# Surrogate-model predictions for possibly hypothetical materials

With ML-r2SCAN+rVV10, we obtain for TaNaOx glass (Ta:Na = 56:44) (remark: a learned potential made the glass) a density ρ of 6.2 g/cm³.
Calculations on non-crystalline Co–Al–B–P (55 at.% Co, 13 at.% Al, 4 at.% B and 28 at.% P) with ML-r²SCAN (remark: a learned potential made the glass) yield a density ρ of 6.6 g/cm³.
Calculations on amorphous Sn46Zn35Sr19 oxide with ML-r2SCAN+rVV10 (remark: a learned potential made the glass) yield a density ρ of 5.9 g/cm³.
Calculations on Al-Si-B-O-N glass (cation ratio Al:Si:B = 57:40:3, N/(N+O) = 0.39) with ML-r2SCAN+rVV10 (remark: a learned potential made the glass) yield a density ρ of 2.9 g/cm³.
With ML-r²SCAN, we obtain for Fe–Si–B–P glass (5 at.% Fe, 53 at.% Si, 38 at.% B and 4 at.% P) (remark: a learned potential made the glass) a density ρ of 4.1 g/cm³.
Calculations on amorphous Zr41Ca33Hf19Cu7 with ML-r²SCAN (remark: a learned potential made the glass) yield a density ρ of 5.2 g/cm³.
With ML-r2SCAN+rVV10, we obtain for Zr-Si-La-O-N glass (cation ratio Zr:Si:La = 61:22:17, N/(N+O) = 0.27) (remark: a learned potential made the glass) a density ρ of 5.2 g/cm³.
Calculations on Al-Hf-O-N glass (cation ratio Al:Hf = 67:33, N/(N+O) = 0.2) with ML-r2SCAN+rVV10 (remark: a learned potential made the glass) yield a density ρ of 5.8 g/cm³.
With ML-r2SCAN+rVV10, we obtain for Ge–As–Se glass (30 at.% Ge, 19 at.% As and 51 at.% Se) (remark: a learned potential made the glass) a density ρ of 4.5 g/cm³.
Calculations on SrWOx glass (Sr:W = 55:45) with ML-r2SCAN+rVV10 (remark: a learned potential made the glass) yield a density ρ of 5.5 g/cm³.
Calculations on Zr-Si-Y-O-N glass (cation ratio Zr:Si:Y = 59:33:8, N/(N+O) = 0.46) with ML-r2SCAN+rVV10 (remark: a learned potential made the glass) yield a density ρ of 4.8 g/cm³.
Calculations on Si-La-Sr-O-N glass (cation ratio Si:La:Sr = 80:14:6, N/(N+O) = 0.48) with ML-r2SCAN+rVV10 (remark: a learned potential made the glass) yield a density ρ of 3.5 g/cm³.